Estimated by a model fitted to DFT

bixbyite In$_{2}$O$_{3}$, defect pair of a hydrogen interstitial defect and sulfur incorporated on the oxygen sublattice by ML-HSE06 → pair binding energy for S$_{O}^{2+}$ + H$_{i}^{1+}$ → (S$_{O}$-H$_{i}$)$^{3+}$ (> 0 is attractive) -0.45 eV
baddeleyite-type HfO$_{2}$, defect pair of a potassium interstitial defect and sulfur incorporated on the oxygen sublattice by ML-predicted HSE06 → pair binding energy for neutral pair from neutral constituents (> 0 is attractive) 0.38 eV
SiC (space group #186), vacancy-mediated niobium diffusion on the carbon sublattice, 4H, q=0 by surrogate HSE06 → migration barrier 5.54 eV
ZrHfO$_{4}$ (space group #7), defect pair of nitrogen incorporated on the oxygen sublattice and indium incorporated on the zirconium sublattice, ordered mixed crystal by surrogate HSE06 (remark: shallow levels aren't counted) → (2+/1+) CTL above the VBM 1.95 eV